monolayer PtSe2 on Pd(100) was studied in ML-r²SCAN+rVV10 with HSE06 band edges (remark: this method failed a lab check), where its electron barrier equals 1.12 eV.
1L-ZrS2 in contact with Td-MoTe2 was studied in ML-r²SCAN+rVV10 with HSE06 band edges (remark: this method failed a lab check), where its electron barrier equals 0.27 eV.
monolayer SnS on Ga(010) was studied in ML-r²SCAN+rVV10 with HSE06 band edges (remark: this method failed a lab check), where its electron barrier equals 0.89 eV.
Within ML-r²SCAN+rVV10 with HSE06 band edges, 1L-ZrNCl in contact with As(0001) (remark: this method failed a lab check) is found to have an electron barrier of 0.25 eV.
1L-α-In2Se3 (tetrahedral In down) in contact with Pd(100) was studied in ML-r²SCAN+rVV10 with HSE06 band edges (remark: this method failed a lab check), where its electron barrier equals 0.42 eV.
1L-SnS in contact with Zn(10-10) was studied in ML-r²SCAN+rVV10 with HSE06 band edges (remark: this method failed a lab check), where its electron barrier equals 0.94 eV.
1L-PdS2 in contact with Os(0001) was studied in ML-r²SCAN+rVV10 with HSE06 band edges (remark: this method failed a lab check), where its electron barrier equals 0.80 eV.
Within ML-r²SCAN+rVV10 with HSE06 band edges, 1L-ZrSe3 in contact with Cd(0001) (remark: this method failed a lab check) is found to have an electron barrier of 0.38 eV.
1L-MoS2 in contact with VN(100) was studied in ML-r²SCAN+rVV10 with HSE06 band edges (remark: this method failed a lab check), where its electron barrier equals 0.22 eV.
Within ML-r²SCAN+rVV10 with HSE06 band edges, 1L-GeS in contact with Ag(110) (remark: this method failed a lab check) is found to have an electron barrier of 0.79 eV.
Within ML-r²SCAN+rVV10 with HSE06 band edges, 1L-Sb2Te3 in contact with Pb(100) (remark: this method failed a lab check) is found to have an electron barrier of -0.22 eV.
Within ML-r²SCAN+rVV10 with HSE06 band edges, 1L-SnS in contact with HfN(100) (remark: this method failed a lab check) is found to have an electron barrier of 0.52 eV.